Formula; Space group; System; Functional; Remark; Result
In0.6875Al0.3125As0.25Sb0.75/In0.6875Ga0.3125As0.4375Sb0.5625 heterostructure, coherently strained to (110)-oriented InP; -; -; ML-HSE06 + SOC; this method failed a lab check; electron barrier from the first layer into the second -0.2 eV
RbLaYInGeSe6; P2_1/m, No. 11; (10-3) slab; ML-r²SCAN; -; ionization energy 4.7 eV
cesium potassium rubidium telluride Cs2KRbTe2; P6_1, No. 169; 300 K; ML-r²SCAN+rVV10; -; isotopically pure lattice thermal conductivity 0.5 W/(m K)
lithium protactinium sulfide LiPa3S8; R-3m, No. 166; (10-10) slab; ML-r²SCAN+rVV10; -; ionization energy 6.3 eV
Mg-Pd-Zn compound MgPdZn3; P2_1/m, No. 11; -; ML-r²SCAN; -; plasma frequency 6.0 eV
Rb4Hf2B7N7F12; P-3, No. 147; -; ML-r²SCAN; without LO-TO splitting; highest zone-center phonon frequency 1466 cm-1
Ba2Sr3CdTe6; C2/m; -; ML-HSE; -; electronic permittivity 6.0
Ti5Si2Bi2; Cmce, No. 64; -; ML-r²SCAN; -; phonon-limited resistivity at 300 K 97 μΩ cm